Estimates, from a fitted model

compound | ML-estimated Debye temperature [kelvin]
Mn0.08Ru0.92O2: 549
InCu: 253
Sb5As0.8B2.2: 263
SrNi2Sb2: 233
Ho7Na3: 161
LiCuIn2: 260
Al2GeO5: 723
TlSb2: 133
Pt1.08Si0.99Ge0.01: 313
B6OsGe2: 591
TaBi2P3Pd8: 199
GaSn: 229
Pr2Sc2Ag2Te3O8: 285
Ba0.42Ni4Sb1.6Sn10.4: 251
LaGa4Si2Ir: 328
Na2Li2SiO4: 606
BaScBi2P: 178
EuCu4S2: 263
MgNi2Pt (Fm-3m): 316
IrPb3: 136
La11Mn3B18: 391
C0.5Al1.5Fe: 544
Si6Cl4O2: 298
Fe0.3Rh0.7: 430
VPS2.8O1.2: 274
Na2Mg5Sn3: 267
Fe7B3: 585
PrCo1.72Rh0.08As2: 305
MnSnAs2: 241
Hf2MoB2: 493
LaNi0.9Sc0.1Sn2: 256
NaAl0.98Tb0.02Si: 369